Formula; Method; Remark; Formation energy [eV/atom]
a-Ge28Sb57Se15; ML-r²SCAN+rVV10; a learned potential made the glass; 0.08
a-As10Ge17In18Te55; ML-r²SCAN+rVV10; a learned potential made the glass; -0.09
a-Ga0.51Zn0.33In0.16O1.335; ML-r²SCAN+rVV10; a learned potential made the glass; -1.83
a-Sn0.53Ga0.23In0.16Zn0.08O1.725; ML-r²SCAN+rVV10; a learned potential made the glass; -1.80
a-La0.48Ti0.33W0.19O1.95; ML-r²SCAN+rVV10; a learned potential made the glass; -3.35
amorphous P24Se76; ML-r²SCAN+rVV10; a learned potential made the glass; 0.03
amorphous Fe59Sb19Al17B5; ML-r²SCAN; a learned potential made the glass; 0.09
a-W0.75Bi0.16Sn0.09O2.67; ML-r²SCAN+rVV10; a learned potential made the glass; -2.12
a-Ta0.64Hf0.29La0.07O2.285; ML-r²SCAN+rVV10; a learned potential made the glass; -3.28
a-Al0.92Mg0.08OxNy (N/(N+O) = 0.5); ML-r²SCAN+rVV10; a learned potential made the glass; -2.21
amorphous 52ZnO·48SnO2; ML-r²SCAN+rVV10; a learned potential made the glass; -1.68
a-B0.56Ta0.28Zr0.16O1.86; ML-r²SCAN+rVV10; a learned potential made the glass; -2.84
amorphous Si82Zr8B6N4 oxide; ML-r²SCAN+rVV10; a learned potential made the glass; -2.95
a-Ge52Se37Te11; ML-r²SCAN+rVV10; a learned potential made the glass; -0.06
amorphous Ti60Zr29Lu11 oxide; ML-r²SCAN+rVV10; a learned potential made the glass; -3.48
a-C0.59H0.41 (2.168 g/cm3); ML-r²SCAN+rVV10; a learned potential made the glass; 0.22